Output of a DFT surrogate for materials that may not exist.

When the cubic CaSe(100)/rhombohedral TiNb$_3$O$_6$(10-11) interface is calculated with ML-r2SCAN+rVV10 with HSE06 band edges, the valence band offset (film relative to the substrate) is -0.2 eV.
We ran ML-r2SCAN+rVV10 with HSE06 band edges on I4/mmm Ba2ZrS4(001) on Fd-3m Gd2Sn2O7(110) (remark: 4f levels left out) and found that its valence band offset (film relative to the substrate) is 1.6 eV.
We ran ML-r2SCAN+rVV10 with HSE06 band edges on R3m GeTe(11-20) on Pbam Pb3O4(100) and found that its valence band offset (film relative to the substrate) is 1.8 eV.
We ran ML-r2SCAN+rVV10 with HSE06 band edges on the trigonal BaMg$_2$P$_2$(10-11)/monoclinic LaNbO$_4$(110) interface and found that its valence band offset (film relative to the substrate) is 3.2 eV.
We ran ML-r2SCAN+rVV10 with HSE06 band edges on the trigonal ZrS$_2$(0001)/cubic Mg$_3$NF$_3$(100) interface and found that its valence band offset (film relative to the substrate) is 0.0 eV.
When F-43m AlSb(110) on Fm-3m Tl2PtCl6(100) is calculated with ML-r2SCAN+rVV10 with HSE06 band edges, the valence band offset (film relative to the substrate) is 2.0 eV.
We ran ML-r2SCAN+rVV10 with HSE06 band edges on Fm-3m NaCl(110) on Fd-3m La2Zr2O7(110) and found that its valence band offset (film relative to the substrate) is -0.7 eV.
When the α-SrTa$_2$O$_6$(100)/cubic Sc$_2$O$_3$(100) interface is calculated with ML-r2SCAN+rVV10 with HSE06 band edges, the valence band offset (film relative to the substrate) is -0.5 eV.
When Fm-3m PbSe(111) on Fd-3m Si(100), fit 2 is calculated with ML-r2SCAN+rVV10 with HSE06 band edges, the valence band offset (film relative to the substrate) is 0.2 eV.
We ran ML-r2SCAN+rVV10 with HSE06 band edges on the tetragonal Ca$_4$As$_2$O(101)/P-AuBr(001) interface and found that its valence band offset (film relative to the substrate) is 1.2 eV.
When the hexagonal ZnO(10-10)/tetragonal GeO$_2$(100) interface, fit 2 is calculated with ML-r2SCAN+rVV10 with HSE06 band edges, the valence band offset (film relative to the substrate) is 1.7 eV.
We ran ML-r2SCAN+rVV10 with HSE06 band edges on the trigonal MgO$_2$H$_2$(0001)/cubic InAs(110) interface, fit 2 and found that its valence band offset (film relative to the substrate) is -0.7 eV.
When the hexagonal WSe$_2$(0001)/orthorhombic PbZrO$_3$(100) interface is calculated with ML-r2SCAN+rVV10 with HSE06 band edges, the valence band offset (film relative to the substrate) is 0.3 eV.
We ran ML-r2SCAN+rVV10 with HSE06 band edges on the tetragonal HgCdTe$_2$(100) [zincblende (110)]/CsCl-type TlCl(110) interface and found that its valence band offset (film relative to the substrate) is 1.4 eV.
When the orthorhombic LaInO$_3$(100)/orthorhombic PbZrO$_3$(100) interface is calculated with ML-r2SCAN+rVV10 with HSE06 band edges, the valence band offset (film relative to the substrate) is -1.5 eV.
When the orthorhombic Sr$_2$Nb$_2$O$_7$(010)/cubic SrF$_2$(110) interface is calculated with ML-r2SCAN+rVV10 with HSE06 band edges, the valence band offset (film relative to the substrate) is 2.0 eV.
We ran ML-r2SCAN+rVV10 with HSE06 band edges on the trigonal CuScS$_2$(11-20)/orthorhombic MgGeN$_2$(100) interface and found that its valence band offset (film relative to the substrate) is 1.5 eV.
We ran ML-r2SCAN+rVV10 with HSE06 band edges on P31c Si3N4(10-10) on Pnma LaBO3(100), fit 2 and found that its valence band offset (film relative to the substrate) is 2.2 eV.
We ran ML-r2SCAN+rVV10 with HSE06 band edges on the tetragonal BaWO$_4$(101)/tetragonal CuInSe$_2$(101) interface and found that its valence band offset (film relative to the substrate) is -2.8 eV.
When the orthorhombic PbO(100)/tetragonal CuInS$_2$(101) interface is calculated with ML-r2SCAN+rVV10 with HSE06 band edges, the valence band offset (film relative to the substrate) is 0.1 eV.
When the cubic CdS(110)/cubic BP(110) interface is calculated with ML-r2SCAN+rVV10 with HSE06 band edges, the valence band offset (film relative to the substrate) is -1.3 eV.
We ran ML-r2SCAN+rVV10 with HSE06 band edges on R-3m BaTiF6(01-12) on R-3 MgTiO3(10-14) and found that its valence band offset (film relative to the substrate) is -2.4 eV.
When Fm-3m SrO(100) on F-43m YPtSb(110) is calculated with ML-r2SCAN+rVV10 with HSE06 band edges, the valence band offset (film relative to the substrate) is -3.5 eV.
When the β-YSF(0001)/trigonal MgAl$_2$C$_2$(0001) interface is calculated with ML-r2SCAN+rVV10 with HSE06 band edges, the valence band offset (film relative to the substrate) is -2.4 eV.
When the InSe(0001) [P6$_3$/mmc]/rock-salt TmN(100) interface is calculated with ML-r2SCAN+rVV10 with HSE06 band edges (remark: 4f levels left out), the valence band offset (film relative to the substrate) is -1.1 eV.
We ran ML-r2SCAN+rVV10 with HSE06 band edges on Fm-3m SrS(100) on Pc Ag2ZnSiO4(010) and found that its valence band offset (film relative to the substrate) is 0.6 eV.
We ran ML-r2SCAN+rVV10 with HSE06 band edges on the ε-GaSe(0001)/tetragonal AgYTe$_2$(100) interface and found that its valence band offset (film relative to the substrate) is 0.6 eV.
We ran ML-r2SCAN+rVV10 with HSE06 band edges on P-3m1 La2O3(0001) on R-3m CdCl2(0001) and found that its valence band offset (film relative to the substrate) is 2.7 eV.
When Fm-3m LuN(100) on P3121 GeO2(10-11) is calculated with ML-r2SCAN+rVV10 with HSE06 band edges, the valence band offset (film relative to the substrate) is 3.7 eV.
We ran ML-r2SCAN+rVV10 with HSE06 band edges on the rhombohedral KHoS$_2$(0001)/loellingite FeAs$_2$(001) interface (remark: 4f levels left out) and found that its valence band offset (film relative to the substrate) is 0.3 eV.
We ran ML-r2SCAN+rVV10 with HSE06 band edges on the orthorhombic Li$_2$PdO$_2$(001)/monoclinic Ba$_2$ZnO$_3$(001) interface and found that its valence band offset (film relative to the substrate) is 0.6 eV.
We ran ML-r2SCAN+rVV10 with HSE06 band edges on I-42d MgGeP2(100) on P42/mnm TiO2(110) and found that its valence band offset (film relative to the substrate) is 2.4 eV.